Crystal & Symmetry & Functional & Predicted bandgap [eV] \\
\hline
Ca$_{3}$Ta$_{9}$Al$_{2}$InCu$_{3}$ & Pm & ML-hybrid DFT (HSE06) & 0.00 \\
CuMgZnTe$_{3}$ & C2/m & ML-hybrid DFT (HSE06) & 0.00 \\
LaSc11Tl12N24 & Pm & ML-hybrid DFT (HSE06) & 1.17 \\
Fr2Ce(PO4)2 & P-3m1 & ML-hybrid DFT (HSE06) & 3.22 \\
Pb$_{7}$SiTe$_{8}$ & Imm2 & ML-hybrid DFT (HSE06) & 0.89 \\
Cu2Y3Se7 & P63 & ML-hybrid DFT (HSE06) & 0.00 \\
Ba$_{3}$MgIn$_{4}$AsP$_{3}$O$_{20}$ & P1 & ML-hybrid DFT (HSE06) & 4.29 \\
CsLiTl$_{2}$Te$_{4}$ & I422 & ML-hybrid DFT (HSE06) & 0.82 \\
Ba$_{3}$W$_{2}$Br$_{11}$N$_{2}$F & P1 & ML-hybrid DFT (HSE06) & 2.34 \\
MgIn$_{2}$Bi$_{2}$ & Cm & ML-hybrid DFT (HSE06) & 0.00 \\
Li$_{2}$AgSbSeS$_{3}$ & Ia$\bar{3}$ & ML-hybrid DFT (HSE06) & 2.10 \\
SrHgP & R3m & ML-HSE06+D3 & 0.34 \\
Y$_{2}$Hf$_{3}$N$_{6}$ & C2/m & ML-hybrid DFT (HSE06) & 1.50 \\
Y5VSe4 & I4/mmm & ML-hybrid DFT (HSE06) & 0.00 \\
Ca$_{2}$Si$_{5}$N$_{8}$ & P2$_{1}$ & ML-hybrid DFT (HSE06) & 4.77 \\
Sr3MoSnO7 & I4mm & ML-hybrid DFT (HSE06) & 0.60 \\
Ba$_{5}$Al$_{2}$Sn$_{4}$Bi$_{5}$As$_{4}$ & C2/m & ML-hybrid DFT (HSE06) & 0.00 \\
Na$_{2}$La$_{3}$TlSiO$_{9}$ & P2$_{1}$ & ML-hybrid DFT (HSE06) & 3.56 \\
K$_{2}$CuSn & Cmcm & ML-GW (G₀W₀@r2SCAN) & 0.97 \\
K$_{2}$SiSe$_{3}$ & P$\bar{1}$ & ML-HSE06+D3 & 3.27 \\
Y$_{6}$SnTe$_{5}$ & C2/m & ML-hybrid DFT (HSE06) & 0.00 \\
Ba$_{24}$Pt$_{3}$Hf$_{20}$SiO$_{72}$ & P3m1 & ML-hybrid DFT (HSE06) & 4.21 \\
Ce$_{2}$Mn$_{3}$Cu$_{9}$As$_{7}$ & P$\bar{6}$ & ML-hybrid DFT (HSE06) & 0.00 \\
VCa$_{2}$Te$_{2}$Se$_{4}$ & P$\bar{1}$ & ML-hybrid DFT (HSE06) & 0.25 \\